Predictions of a model fitted to DFT (not first-principles results).

- non-crystalline Ge20Sb21Te59 (at.%): ML-r2SCAN+D3 (remark: a learned potential made the glass) formation energy 0.02 eV atom⁻¹
- amorphous Si50Al50 oxynitride with 32% N: ML-r2SCAN (remark: a learned potential made the glass) formation energy -2.34 eV atom⁻¹
- amorphous As66Sb14Se20: ML-r2SCAN+D3 (remark: a learned potential made the glass) formation energy 0.06 eV atom⁻¹
- amorphous Te25Sb27As13Se35: ML-r2SCAN+D3 (remark: a learned potential made the glass) formation energy -0.04 eV atom⁻¹